{"compound": "Ta3SiN2", "space_group": "P6_3/mmc", "system": "(11-20)-oriented surface", "method": "ML-r2SCAN", "work function φ [eV]": 3.97}
{"compound": "Hf3Cu on amorphous Al2O3", "method": "ML-r2SCAN", "remark": "a learned potential made the glass", "unrelaxed work of separation [J/m²]": 3.53}
{"compound": "Au3AsPo4", "space_group": "Pmn2_1", "system": "interstitial Au diffusion, ion charge: 1, path: the easiest", "method": "ML-r²SCAN on a learned potential's paths", "E_mig [eV]": 0.27}
{"compound": "PdTe2", "space_group": "R-3m", "system": "neutral Te vacancy, Te-rich", "method": "ML-r2SCAN", "ΔE_f [eV]": 1.27}
{"compound": "Mo", "system": "dilute solid solution of iridium", "method": "ML-r2SCAN", "dissolution energy from the elemental solute [eV]": 0.34}
{"compound": "C3H4GeN3", "space_group": "Pna2_1", "method": "ML-r²SCAN and r²SCAN+rVV10", "optical dielectric constant": 2.98}
{"compound": "cobalt aluminide (110)/SrCaGe(100) stack", "method": "ML-r²SCAN+rVV10 with HSE06 band edges", "remark": "this method failed a lab check", "n-type SBH [eV]": 0.58}
{"compound": "olivine-type Mg2GeS4", "system": "(100)-oriented surface", "method": "ML-r²SCAN+rVV10", "ionization potential [eV]": 6.89}
{"compound": "β-AlGaO3/β-(AlxGa1−x)2O3 (x = 0.75) heterostructure, pseudomorphic on β-Al1.25Ga0.75O3(−201)", "method": "an ML model of a dielectric-dependent hybrid+SOC", "remark": "this method failed a lab check", "ΔE_c (β-Al1.5Ga0.5O3 relative to β-AlGaO3) [eV]": 0.41}
{"compound": "ilmenite-type magnesium titanate (0001) with a bismuth(0001) overlayer", "method": "ML-r²SCAN+rVV10", "remark": "this method failed a lab check", "interface separation energy [J/m²]": 0.39}
{"compound": "ScAlN2(100) [wurtzite (11-20)] deposited on silver thiophosphate (100)", "method": "ML-r²SCAN+rVV10 with HSE06 band edges", "ΔE_v (ScAlN2 relative to Ag3PS4) [eV]": -0.01}
{"compound": "hafnium tantalum oxynitride glass (Ta/(Hf+Ta) = 0.41, N/(N+O) = 0.2)", "method": "ML-r²SCAN+rVV10", "remark": "a learned potential made the glass", "mass density (ρ) [g/cm^3]": 9.30}